These calculated values have been blurred a little, so none is exact.

The short answer is that the approximate HSE06 (+/0) thermodynamic transition level above the valence band edge for the H–Al complex (H_i–Al_Hf) in monoclinic ordered Hf0.5Zr0.5O2 (Pc, monoclinic, atomically ordered alloy) is 0.8 eV.
Applied to Hf on Zr's site next to Ta on Zr's site in monoclinic ZrO2 (P21/c), approximate HSE06 gives the (+/0) thermodynamic transition level above the valence band edge as about 4.29 eV.
Note that the approximate r2SCAN (0/-) thermodynamic transition level above the valence band edge for B on Si's site next to Hf on Si's site in beta-Si3N4 (P63/m) is about 0.74 eV.
The (-/3-) thermodynamic transition level above the valence band edge that approximate HSE06 assigns to the Zr–W complex (Zr_Hf–W_Hf) in monoclinic hafnia (P2_1/c, monoclinic) (remark: some electrons of W_Hf–Zr_Hf(-3) may be the host's own) is 5.22 eV.
The table lists the approximate PBE0 (7+/6+) thermodynamic transition level above the valence band edge for the Ga–C complex (Ga_i–C_O) in beta-gallium(III) oxide (C2/m, monoclinic) (remark: C_O–Ga_i(+7) may not be converged; C_O–Ga_i(+6) may not be converged) as 2.2 eV.
Question: For the W–Sr complex (W_Hf–Sr_Hf) in monoclinic ordered Hf0.5Zr0.5O2 (Pc, monoclinic, atomically ordered alloy), what is the (0/-) thermodynamic transition level above the valence band edge in approximate HSE06? Answer: about 3.42 eV.
The approximate HSE06 data give the (2+/+) thermodynamic transition level above the valence band edge for a La vacancy defect in rhombohedral LAO as 0.5 eV.
The table lists the approximate HSE06 (+/0) thermodynamic transition level above the valence band edge for the Y–Al complex (Y_Hf–Al_Hf) in orthorhombic hafnia (Pca2_1, orthorhombic) (remark: the host may rearrange around Al_Hf–Y_Hf(+1)) as 0.2 eV.
What does approximate PBE0 give for the (7+/5+) thermodynamic transition level above the valence band edge of N on O's site next to W on In's site in InGaZnO4 (P2/m, an ordered alloy) (remark: N_O–W_In(+7) has rearranged away from the named sites; N_O–W_In(+7) may not be converged; N_O–W_In(+5) is lower with its parts further apart; the host may rearrange around N_O–W_In(+5); N_O–W_In(+5) may not be converged)? 0.4 eV.
For a substitutional Si impurity at the Sn site in rutile tin dioxide (P4_2/mnm, tetragonal), the (+/0) thermodynamic transition level above the valence band edge at the approximate r2SCAN level of theory is -0.17 eV.
